Approximate values from a learned model

With ML-r²SCAN+D3, we obtain for amorphous Ge31Al11Sb9Ga42Se7 (remark: a learned potential made the glass) an energy of formation of -0.3 eV atom⁻¹.
Calculations on amorphous As27Si7Ge6Te41Se19 with ML-r²SCAN+D3 (remark: a learned potential made the glass) yield an energy of formation of 0.0 eV atom⁻¹.
With ML-r²SCAN+D3, we obtain for amorphous Te30Si8Sb10Se52 (remark: a learned potential made the glass) an energy of formation of -0.1 eV atom⁻¹.
Calculations on amorphous Si25.4Y9.3Sr5.6O38.8N20.9 with ML-DFT-r2SCAN (remark: a learned potential made the glass) yield an energy of formation of -2.5 eV atom⁻¹.
With ML-DFT-r2SCAN, we obtain for amorphous Y13.5Si12.4La11.6O62.5 (remark: a learned potential made the glass) an energy of formation of -3.5 eV atom⁻¹.
Calculations on amorphous Se47Al30La19Ti4 oxide with ML-DFT-r2SCAN (remark: a learned potential made the glass) yield an energy of formation of -2.4 eV atom⁻¹.
With ML-DFT-r2SCAN, we obtain for amorphous Al18.1Si9.6Ta5.7Ti2.1O64.6 (remark: a learned potential made the glass) an energy of formation of -3.0 eV atom⁻¹.
With ML-r²SCAN+D3, we obtain for amorphous germanium-selenium (33 at.% Ge and 67 at.% Se) (remark: a learned potential made the glass) an energy of formation of -0.2 eV atom⁻¹.